BaSnO₃(100)/CaGa₄O₇(110) interface
functional: ML-r2SCAN+rVV10 with HSE06 band edges
valence band lineup (film measured from the substrate): 0.2 eV

BaPbO₃(001)/Sr₂Nb₂O₇(010) interface
functional: ML-r2SCAN+rVV10 with HSE06 band edges
valence band lineup (film measured from the substrate): 0.7 eV

La₂Hf₂O₇(110)/SrTiO₃(100) interface
functional: ML-r2SCAN+rVV10 with HSE06 band edges
valence band lineup (film measured from the substrate): -0.3 eV

P-3m1 MgI2(0001) on P42/mnm TiO2(100)
functional: ML-r2SCAN+rVV10 with HSE06 band edges
valence band lineup (film measured from the substrate): 1.7 eV

P-3m1 La2O3(0001) on R-3m RbErS2(0001)
functional: ML-r2SCAN+rVV10 with HSE06 band edges
remark: 4f levels left out
valence band lineup (film measured from the substrate): -3.9 eV

ZrS₃(001)/hexagonal GaN(11-20) interface
functional: ML-r2SCAN+rVV10 with HSE06 band edges
valence band lineup (film measured from the substrate): -0.6 eV

C2/c MgGeO3(11-1) on R-3m Ba3Nb2O8(01-15)
functional: ML-r2SCAN+rVV10 with HSE06 band edges
valence band lineup (film measured from the substrate): 0.1 eV

Bi₂O₂S(021)/Si(110) interface, lattice match 2
functional: ML-r2SCAN+rVV10 with HSE06 band edges
valence band lineup (film measured from the substrate): -1.2 eV

P63/mmc WS2(0001) on P-3m1 MgI2(0001)
functional: ML-r2SCAN+rVV10 with HSE06 band edges
valence band lineup (film measured from the substrate): 1.3 eV

Na₂O(111)/TiO₂(100) (P4₂/mnm) interface
functional: ML-r2SCAN+rVV10 with HSE06 band edges
valence band lineup (film measured from the substrate): 2.1 eV

hexagonal CdS(11-20)/rhombohedral MoS₂(0001) interface
functional: ML-r2SCAN+rVV10 with HSE06 band edges
valence band lineup (film measured from the substrate): -0.8 eV

F-43m GaAs(110) on R-3 ZnPtF6(01-12), fit 2
functional: ML-r2SCAN+rVV10 with HSE06 band edges
valence band lineup (film measured from the substrate): 3.2 eV

ZnWO₄(111)/ScAlN₂(010) [wurtzite (10-10)] interface
functional: ML-r2SCAN+rVV10 with HSE06 band edges
valence band lineup (film measured from the substrate): -2.0 eV

P-3m1 MgO2H2(0001) on R-3m GeSb2Te4(0001)
functional: ML-r2SCAN+rVV10 with HSE06 band edges
valence band lineup (film measured from the substrate): -1.2 eV

P-3m1 Ge2As2Te5(0001) on Fm-3m SrS(100)
functional: ML-r2SCAN+rVV10 with HSE06 band edges
valence band lineup (film measured from the substrate): 0.7 eV

NiO(100)/PtAs₂(110) interface, lattice match 2
functional: ML-r2SCAN+rVV10 with HSE06 band edges
valence band lineup (film measured from the substrate): -1.0 eV